## orthorhombic YLaCu₁₀ (space group Pmmm, no. 47)
ML-r2SCAN meta-GGA results
minimum principal-axis bare plasma energy ħω_p,min: 3.79 eV

## orthorhombic Sm₃Zr₂Si₂ (space group Cmcm, no. 63)
ML-r2SCAN meta-GGA results
minimum principal-axis bare plasma energy ħω_p,min: 1.51 eV

## Sc2WRu3 (space group P-3m1)
ML-r2SCAN meta-GGA results
minimum principal-axis bare plasma energy ħω_p,min: 3.59 eV

## orthorhombic Sr₂Pd₃Au₃ (space group Immm, no. 71)
ML-r2SCAN+rVV10 results
minimum principal-axis bare plasma energy ħω_p,min: 3.25 eV

## tetragonal Ba₂RhPd₃Zn₄ (space group P-4m2, no. 115)
ML-r2SCAN meta-GGA results
minimum principal-axis bare plasma energy ħω_p,min: 2.64 eV

## monoclinic HfGa₂CuPtC (space group Cm, no. 8)
ML-r2SCAN meta-GGA results
minimum principal-axis bare plasma energy ħω_p,min: 3.09 eV

## MgTiNiPRh11 (space group Pmmn)
ML-r2SCAN meta-GGA results
minimum principal-axis bare plasma energy ħω_p,min: 2.88 eV

## tetragonal SrAu₃Sn (space group I4mm, no. 107)
ML-r2SCAN meta-GGA results
minimum principal-axis bare plasma energy ħω_p,min: 4.18 eV

## Sn4CO (space group I-43d)
ML-r2SCAN meta-GGA results
minimum principal-axis bare plasma energy ħω_p,min: 1.71 eV

## Hf4PtAl (space group I422)
ML-r2SCAN meta-GGA results
minimum principal-axis bare plasma energy ħω_p,min: 2.10 eV

## monoclinic Sr₂FePtN (space group C2, no. 5)
ML-r2SCAN meta-GGA results
minimum principal-axis bare plasma energy ħω_p,min: 0.94 eV

## Ni5Ge (space group Cmmm)
ML-r2SCAN meta-GGA results
minimum principal-axis bare plasma energy ħω_p,min: 4.22 eV

## tetragonal Sc₅MoAl₂ (space group I4/mmm, no. 139)
ML-r2SCAN meta-GGA results
minimum principal-axis bare plasma energy ħω_p,min: 2.32 eV

## tetragonal Ag₃Sn₂AsPt₆ (space group P4/mmm, no. 123)
ML-r2SCAN meta-GGA results
minimum principal-axis bare plasma energy ħω_p,min: 3.80 eV

## orthorhombic La₂FeGe₃ (space group Fmmm, no. 69)
ML-r2SCAN meta-GGA results
minimum principal-axis bare plasma energy ħω_p,min: 1.57 eV

## tetragonal Sr₂Pt₄PdSb₃ (space group P-4m2, no. 115)
ML-r2SCAN meta-GGA results
minimum principal-axis bare plasma energy ħω_p,min: 3.15 eV

## rhombohedral La₃NiRh₈ (space group R-3m, no. 166)
ML-r2SCAN meta-GGA results
minimum principal-axis bare plasma energy ħω_p,min: 2.99 eV

## rhombohedral RhRu₂AuIn₄ (space group R-3m, no. 166)
ML-r2SCAN meta-GGA results
minimum principal-axis bare plasma energy ħω_p,min: 3.85 eV

## Co7Ge2S (space group I4/mmm)
ML-r2SCAN meta-GGA results
minimum principal-axis bare plasma energy ħω_p,min: 2.83 eV

## Ti2In2N (space group R-3m)
ML-r2SCAN meta-GGA results
minimum principal-axis bare plasma energy ħω_p,min: 2.61 eV

## orthorhombic Ca₄Pd₃Zn (space group Pmm2, no. 25)
ML-r2SCAN meta-GGA results
minimum principal-axis bare plasma energy ħω_p,min: 3.08 eV

## tetragonal TaIn (space group P4/mmm, no. 123)
ML-r2SCAN meta-GGA results
minimum principal-axis bare plasma energy ħω_p,min: 4.25 eV

## orthorhombic ZrW₂Co₄ (space group Immm, no. 71)
ML-r2SCAN meta-GGA results
minimum principal-axis bare plasma energy ħω_p,min: 2.62 eV

## orthorhombic BePd₃Sn₂ (space group Cmmm, no. 65)
ML-r2SCAN meta-GGA results
minimum principal-axis bare plasma energy ħω_p,min: 5.00 eV